BaCuMgAlSe$_{4}$ [I$\bar{4}$]; ML-r²SCAN+rVV10; predicted least direct gap with spin-orbit coupling: 1.8 eV
Tl$_{4}$SbI$_{5}$ [I4/m]; ML-r²SCAN+rVV10; predicted least direct gap with spin-orbit coupling: 1.2 eV